BaGa(PN4)2 (space group C2/m); ML-HSE06; predicted band-gap energy 0.0 eV
CsCa(CO3)2 (space group C2/c); ML-PBEsol; room-temperature resistivity 97 μΩ cm
Zr15CrSi16 (space group Cm); ML-r²SCAN; shear modulus μ 96 GPa
HgAl2O4 (space group Fd-3m); ML-evGW0; predicted band-gap energy 3.7 eV
ZrCu4In (space group F-43m), (311) surface; ML-r²SCAN; surface energy per unit area 1.6 J/m²
Co2Si(100) grown on ZnIn2Se4(100); ML-r2SCAN+rVV10 (remark: this method failed a lab check); work of interfacial separation 2.0 J/m²
single-layer BiOBr contacted by Al(110); ML-r2SCAN+rVV10; unrelaxed interfacial cleavage energy 0.3 J/m²
cubic ZrO2(110) grown on Bi2Ir2O7(111); ML-r2SCAN+rVV10 (remark: this method failed a lab check); work of interfacial separation 2.1 J/m²